## monoclinic AuGeAs<sub>2</sub> (space group P2<sub>1</sub>, no. 4)
ML-r2SCAN meta-GGA results
bulk modulus B<sub>0</sub>: 61 GPa

## cubic NaIr<sub>4</sub>Sb<sub>12</sub> (space group Im-3, no. 204)
ML-r2SCAN meta-GGA results
predicted band-gap energy: 0.0 eV

## monoclinic Sr<sub>3</sub>MnO<sub>5</sub> (space group C2/c, no. 15), (100) facet, from the bulk band edges
ML-r2SCAN+U results
VBM depth below vacuum: 3.3 eV

## hexagonal Nb<sub>2</sub>VN<sub>3</sub> (space group P-62m, no. 189)
ML-r2SCAN meta-GGA results
formation energy per atom: -1.3 eV per atom